Estimates from a network trained on simulations for known or invented materials (not first-principles results).

Calculations on amorphous Sb83Ti17 oxide with ML-r²SCAN+rVV10 (remark: a learned potential made the glass) yield a formation energy per atom (E_form) of -1.7 eV/atom. Calculations on the (010) surface of Ba2RuF8 [C2/m] (from the bulk band edges) with ML-HSE06 yield an ionisation energy of 7.4 eV.